Estimates, from a fitted model

ML-estimated bulk modulus B [GPa]:
PbScO2Br 53
BNiO3 180
Tl4GeC4 55
MgSeH2O5 48
BaBe2V3O8 (C2/m) 140
TmPO3.6S0.4 120
Tb2Ni2.4Rh0.6Si5 140
Y2MnVO6 (Pnma) 170